Machine-learning estimates, not calculations

Compound, Space group, Case, Method, Remark, Result
zinc-blende BAs, -, nearest-neighbor pair of tin replacing a boron atom and copper replacing a boron atom, surrogate HSE06, shallow levels aren't counted, ε(0/-1) referenced to the valence band edge 0.84 eV
diamond-cubic germanium, -, "vanadium interstitial migration, net charge 0", surrogate HSE06, -, migration barrier 1.1 eV
bixbyite Y2O3, -, first-neighbour pair formed by substitutional Sb on the Y site and W substituting for Y, estimated HSE06, shallow levels aren't counted, -1/-2 thermodynamic level (from VBM) 4.86 eV
diamond, -, H on C's site next to interstitial Li, ML-estimated HSE06, shallow levels aren't counted, transition level above valence band (+1/0) 0.12 eV
SiC, -, "Ba substituting C and migrating via a C vacancy [-4], 4H", ML-predicted r2SCAN, -, migration barrier 4.51 eV
rhombohedral perovskite LaAlO3, -, nearest-neighbor pair of tin on the aluminum site and magnesium replacing a lanthanum atom, ML-predicted HSE06, shallow levels aren't counted, transition level above valence band (+2/+1) 0.18 eV
tetragonal SrTiO3, I4/mcm, Al on Ti's site next to W on Ti's site, estimated HSE06, -, "complex binding energy, Al_Ti(-1) + W_Ti(+2) → Al_Ti–W_Ti(+1) 0.06 eV"
wurtzite AlN, P63mc, extra N atom between lattice sites adjacent to one Mn atom in place of a host Al atom, ML-estimated HSE06, shallow levels aren't counted, thermodynamic charge transition level (+2/+1) from the valence band 0.57 eV
diamond cubic Si, -, Pt_Si-Ni_i pair, ML-HSE06, -, E_B (neutral) 0.53 eV
InGaZnO4, P2/m, "Mg on Ga's site next to interstitial F, an ordered alloy", ML-predicted HSE06, -, binding energy in the neutral charge state 0.98 eV
SiO2, P3221, "mobile interstitial B, q = +1, α-quartz", surrogate r2SCAN, -, hopping barrier for long-range diffusion 1.67 eV
bulk 2H-MoS2, -, complex of yttrium replacing a molybdenum atom and a chlorine atom at an interstitial site, ML-predicted HSE06, shallow levels aren't counted, ε(0/-1) − E_V 0.28 eV
rutile TiO2, -, Sn(i) carrying total charge +2, estimated r2SCAN, -, energy barrier for diffusion (excluding formation) 1.41 eV
2H-WSe2, -, Cd replacing a W atom next to a Li_W substitution, ML-predicted HSE06, shallow levels aren't counted, location of ε(0/-1) above the valence band edge 0.32 eV
bulk 2H-WS2, -, F_S-C_i pair, estimated HSE06, shallow levels aren't counted, +1/0 thermodynamic level (from VBM) 0.97 eV
monoclinic HfO2, -, Na interstitial beside interstitial H, ML-predicted HSE06, -, binding energy (attraction positive) for H_i(-1) + Na_i(+1) → H_i–Na_i(0) 0.54 eV